Machine-learning estimates, not calculations

ML-predicted HSE06 predicts that manganese at a hafnium site beside calcium in place of one zirconium atom in Hf0.5Zr0.5O2 in hafnia's polar orthorhombic form, with Hf and Zr in alternate (001) planes (remark: shallow levels aren't counted) has a ε(-4/-5) above the valence band maximum of 5.13 eV. ML-predicted HSE06 predicts that N at an interstitial site with substitutional As on the Hf site as its nearest neighbour in m-HfO2 (remark: shallow levels aren't counted) has a transition level above valence band (-2/-4) of 4.15 eV. estimated HSE06 gives a nearest-neighbor pair of Fe substituting for Al and C on the O site in corundum (Al2O3) (remark: shallow levels aren't counted) a (+2/+1) level measured from the valence band maximum of 2.71 eV. ML-HSE06 gives the Ca_Si-Se_O pair in α-quartz SiO2 (remark: shallow levels aren't counted) a thermodynamic charge transition level (+2/+1) from the valence band of 1.57 eV. ML-estimated HSE06 predicts that C on Si's site next to N on Ge's site in zinc-blende SiGe (an ordered alloy) (remark: shallow levels aren't counted) has a position of the 0/-1 level above the VBM of 0.65 eV. ML-predicted HSE06 predicts that Ti substituting for Ga immediately neighbouring the P_N substitutional defect in α-GaN (remark: shallow levels aren't counted) has a +1/0 charge-state transition energy above the VBM of 2.75 eV. surrogate HSE06 gives beryllium in place of one silicon atom next to bismuth at a carbon site in 3C-SiC (F-43m) (remark: shallow levels aren't counted) a transition level above valence band (+2/+1) of 0.18 eV. ML-estimated HSE06 predicts that a Cr_i interstitial beside indium at a zirconium site in monoclinic ZrO2 (P21/c) (remark: shallow levels aren't counted) has a transition level for +3/+2 relative to the VBM of 0.2 eV.